Properties predicted by machine learning for real and hypothetical materials.

We ran ML-r2SCAN+rVV10 on bilayer CuInP2Te6 (remark: this method failed a lab check) and found that its ideal work of separation is 0.30 J m-2.
When the TiGeTe homobilayer is calculated with ML-r2SCAN+rVV10 (remark: this method failed a lab check), the ideal work of separation is 0.46 J m-2.
When the HfTeS homobilayer is calculated with ML-r2SCAN+rVV10 (remark: this method failed a lab check), the ideal work of separation is 0.28 J m-2.
When bilayer Bi2Se3 is calculated with ML-r2SCAN+rVV10 (remark: this method failed a lab check), the ideal work of separation is 0.29 J m-2.
When the RuOCl2 homobilayer is calculated with ML-r2SCAN+rVV10 (remark: this method failed a lab check), the ideal work of separation is 0.27 J m-2.
When the Nb2AgTe4 homobilayer is calculated with ML-r2SCAN+rVV10 (remark: this method failed a lab check), the ideal work of separation is 0.45 J m-2.
We ran ML-r2SCAN+rVV10 on the KC3H3O3 homobilayer (remark: this method failed a lab check) and found that its ideal work of separation is 0.22 J m-2.
When the InGeTe homobilayer is calculated with ML-r2SCAN+rVV10 (remark: this method failed a lab check), the ideal work of separation is 0.25 J m-2.
We ran ML-r2SCAN+rVV10 on the SbTe2 homobilayer (remark: this method failed a lab check) and found that its ideal work of separation is 0.36 J m-2.
We ran ML-r2SCAN+rVV10 on the BaI2 homobilayer (remark: this method failed a lab check) and found that its ideal work of separation is 0.23 J m-2.
When the MnPS3 homobilayer is calculated with ML-r2SCAN+rVV10 (remark: this method failed a lab check), the ideal work of separation is 0.25 J m-2.
When the ThFeTe3 homobilayer is calculated with ML-r2SCAN+rVV10 (remark: this method failed a lab check), the ideal work of separation is 0.30 J m-2.